Calculated results with some random noise added

Task: estimate the approximate HSE06 result for K at an interstitial site with the Ga-on-Si substitution as its nearest neighbour in α-quartz SiO2 (P3221) (remark: the host may rearrange around Ga_Si–K_i(-2); some electrons of Ga_Si–K_i(-2) may be the host's own).
Answer: 0/-2 transition level relative to the CBM (downward) 0.68 eV

Task: estimate the approximate HSE06 result for the O vacancy beside substitutional N on the O sublattice in hafnon, HfSiO4.
Answer: -1/-3 level below the conduction band minimum 0.15 eV

Task: estimate the approximate HSE06 result for C at an interstitial site with substitutional Be on the C site as its nearest neighbour in diamond (remark: Be_C–C_i(0) has rearranged away from the named sites).
Answer: ε(0/-2) measured down from the conduction band edge 1.03 eV

Task: estimate the approximate HSE06 result for a complex of gold on the silicon site and interstitial carbon in silicon (remark: Au_Si–C_i(-1) can rearrange into a lower defect; Au_Si–C_i can rearrange into a lower defect).
Answer: ε(-1/-2) measured down from the conduction band edge 0.05 eV

Q: What does approximate HSE06 give for vanadium (V, which isn't a vacancy) on Si's site next to interstitial C in 4H-SiC (P63mc)?
A: The trap depth Ec − Et (3+/2+) is 2.9 eV.

Task: estimate the approximate HSE06 result for one Si atom in place of a host Ga atom with a single Ga vacancy as its nearest neighbour in cubic GaP (remark: Si_Ga–v_Ga can rearrange into a lower defect).
Answer: -1/-2 transition level relative to the CBM (downward) 1.69 eV

Q: What does approximate HSE06 give for the nearest-neighbour pair of Sc substituting for Hf and the Ta_Hf substitutional defect in HfZrO4 (Pc) (an ordered alloy) (remark: some electrons of Sc_Hf–Ta_Hf(-4) may be the host's own)?
A: The -1/-4 level below the conduction band minimum is 0.5 eV.

Task: estimate the approximate HSE06 result for Li replacing a Ga atom beside In at a Ga site in β-Ga2O3.
Answer: charge transition level (-1/-2) below the conduction band minimum 2.45 eV

Q: What does approximate HSE06 give for Si on Al's site next to a vacancy of Al in α-Al2O3 (remark: Si_Al–v_Al can rearrange into a lower defect)?
A: The +1/0 thermodynamic level below the CBM is 6.56 eV.

Q: What does approximate HSE06 give for carbon in place of one nitrogen atom next to a V_Al vacancy in wurtzite AlN (remark: C_N–v_Al(+4) can rearrange into a lower defect; C_N–v_Al(+4) may not be converged; C_N–v_Al(+3) can rearrange into a lower defect; C_N–v_Al(+3) may not be converged; C_N–v_Al can rearrange into a lower defect)?
A: The distance of the +4/+3 level below the conduction band is 4.61 eV.

Q: What does approximate HSE06 give for boron on the gallium site in wurtzite GaN?
A: The energy of the +1/0 transition below the conduction band bottom is 2.93 eV.

Task: estimate the approximate HSE06 result for a vacancy left by a missing Ge atom next to the C_Ge substitutional defect in diamond-cubic Ge (Fd-3m).
Answer: charge transition level (-2/-3) below the conduction band minimum 0.03 eV